Estimates, from a fitted model

# ML-estimated ionization energy [eV]; ML-estimated bulk modulus [GPa]; ML-estimated energy gap [eV]
CoDy₃N₄ | 3.63 150 0.98
Al₀.₄₅In₀.₅₅P | 5.96 78 2.30
EuFNiSe | 4.21 70 1.36
AlCl₉Se₃ | 7.58 9 2.75
H₅SnC₂SIN₆ (P2₁/c) | 6.75 14 2.88
Ba₀.₉₅La₀.₀₅SnO₃ | 6.63 170 3.59
I₉Sb₂Tl₃ (P-3m1) | 5.95 15 1.92
Ni0.75Fe0.25PS3 | 6.19 33 1.49
ZrSe₀.₇₁S₁.₂₉ | 6.61 38 1.51
Zn₁.₄₁Si₀.₅₉N₂ | 6.39 190 3.46
Br₄NRe | 6.72 12 1.82
As₆B₂CaSi₂Sr | 4.73 54 1.33
Sr₀.₀₄₀₂Ir₀.₆₂₉₈S₂ | 5.48 110 1.60
C₆Cs₂IrN₆Na (Fm-3m) | 7.89 24 6.16
CoI3 | 6.26 14 1.85
CaMg₂P₂ | 4.58 58 2.15
Mg₃P₃Pr | 4.80 61 1.11
Na5Zn4Sn5H4S17N | 6.49 29 2.59
Zn₀.₅₆Sn₁.₄₄N₂ | 5.34 130 1.38
Al8C3N3.8O0.2 | 4.60 180 1.82
CH₅N₂O₃Pb (Amm2) | 6.63 21 3.67
ZrS₀.₉₃Se₁.₀₇ | 6.48 37 1.37
Cl₂MgO₁₄Y₄ | 8.11 100 6.22
CH₅N₂SnCl₃ | 6.83 11 3.42